Estimated by a model fitted to DFT

hexagonal lanthanum sesquioxide [#164], complex of a Mn interstitial and an O interstitial; surrogate HSE; complex binding energy (Mnᵢ (q = +1) + Oᵢ (q = -2) -> (Mnᵢ–Oᵢ) (q = -1), positive means attraction) 0.76 eV
cuprite (red copper oxide), complex of Mn at the Cu position and Na at the Cu position; ML-HSE; complex binding energy (Mn_Cu (q = +1) + Na_Cu (q = 0) -> (Mn_Cu–Na_Cu) (q = +1), positive means attraction) 0.24 eV